Neural-network predictions for materials that may not exist (not simulated directly):

Task: estimate the ML-DFT-r2SCAN result for intermetallic Sr3Au4Ga4 [Immm].
Answer: mean sound speed 1.78 km/s